Machine-learning estimates, not calculations

ML-r2SCAN+rVV10 predicts that Sr3BiN(100) deposited on SrMoO4(112) has a work of separation per unit area of 0.86 J m⁻². ML-r2SCAN+rVV10 gives Ag3Sn(001) deposited on TiSi2(111) (Fddd) a work of separation per unit area of 1.53 J m⁻².